Rough figures, taken from calculations and perturbed at random.

If you need the segregation energy from the bulk for B for Ge in plane 2 (site 2, with 2 Ge and 2 Si as neighbours) at a contact of amorphous Ti0.62(Si,Ge)0.38 on Si0.5Ge0.5, sample 1, approximate HSE06 (Ansatz, unrelaxed, k points: 2) gives about -0.34 eV.
Our approximate DFT-HSE06 estimate of the binding energy (positive if they attract) (between neutral defects) for a nearest-neighbor S_Si–Sb_Si pair in c-Si is 1.26 eV.
For a system consisting of H as an interstitial at the interface of Si0.5Ge0.5 on Si(001) (1.69×10¹⁴ per cm²) (remark: the alloy is an ordered stand-in), the approximate DFT-r2SCAN segregation energy (from the interior of Si0.5Ge0.5) is 0.00 eV.
If you need the shift of the electron barrier for Al in a void of the film (site 2, with 4 Ge and 1 Si as neighbours) at a contact of amorphous Ti0.50(Si,Ge)0.50 on Si0.5Ge0.5, sample 11, approximate r²SCAN (VASP, relaxed) gives about -0.06 eV.
System: a film of ZnO(11-20) on InN(10-10); functional: approximate r²SCAN+rVV10 with HSE06 band edges; conduction offset (film less substrate): 1.22 eV.
Approximate DFT-HSE06 | O on N's site next to Y on Al's site in wurtzite AlN (P63mc) | binding energy (positive if they attract) (between neutral defects) | about 1.4 eV
What does approximate DFT-HSE06 give for the migration barrier (within the (0 0 1) plane) of migration of the arsenic interstitial in BN (P6_3/mmc, hexagonal, q=+1, unpaired electrons: 2)? about 0.21 eV.
The approximate DFT-r2SCAN value of the segregation energy per defect for the Ru(11-21) GB with C_i at site 2 is -0.46 eV.
Estimated hole barrier for TiSb2 on a GaN(000-1) substrate (remark: this method failed its lab check) (approximate r²SCAN with HSE06 band edges): about 2.0 eV.
Q: What is the approximate HSE06 + SOC electron barrier from the first layer into the second for the interface of Si with Si0.25Ge0.75, strained to Si (001)? A: about 0.0 eV.
System: the interface of Si on Si0.75Ge0.25(001) (remark: the alloy is an ordered stand-in); functional: approximate DFT-HSE06; valence band offset (Si less Si0.75Ge0.25): -0.10 eV.
Entry for a nearest-neighbor Ca_Ga–H_i pair in β-Ga2O3 (C2/m): approximate DFT-r2SCAN transition level above valence band (+1/0) = about -0.3 eV.
Q: What is the approximate DFT-r2SCAN binding energy (positive if they attract) (B_Si(-1) + C_Si(0) → B_Si–C_Si(-1)) for a nearest-neighbor B_Si–C_Si pair in α-quartz SiO2? A: about -0.24 eV.
The shift of the band offsets (In0.5Ga0.5As less InP) obtained with approximate DFT-r2SCAN for a substitutional Sb impurity (As or P site) at the In0.5Ga0.5As/InP(001) interface (at a coverage of 1.43 × 10¹⁴ atoms cm⁻²) is 0.00 eV.
The short answer is that the approximate DFT-r2SCAN lowest energy found relative to the nearest pair (charge 0, 4.5 Å apart) for Ge on Ga's site next to Mg on Ga's site in wurtzite GaN (P63mc) is about 0.0 eV.
The upper bound on the migration barrier (in all three dimensions) for Ta migration by the interstitial mechanism in GaN (P63mc, wurtzite, charge +3) (remark: In r2SCAN a form with the displaced host atom further from the guest, or the host further rearranged, lies up to 0.2 eV below the lowest compact form), according to approximate DFT-r2SCAN, is 2.0 eV.
With approximate DFT-HSE06, the transition level below conduction band (0/-2) for Zr on La's site next to interstitial H in hexagonal La2O3 (P-3m1) is 0.59 eV.
